Formula, Space group, Functional, Luminous transmittance of a 10 nm thick film [%]
Pd4SbAs3, P-6m2, ML-r2SCAN, 29.8
Y6Mg2P3Se, C2/m, ML-r2SCAN, 45.7
FeNi5Rh2, I4/mmm, ML-r2SCAN, 14.8
Mn2Pd9Cu, P4/mmm, ML-r2SCAN, 22.8
Hf3V2Ga6, Pmmn, ML-r2SCAN, 20.9
Ba4Pd3Ga, Pmm2, ML-r2SCAN, 37.3
HfRh5As4, P4/mmm, ML-r2SCAN, 22.6
Sr3YZn2In16, C2, ML-r2SCAN, 16.6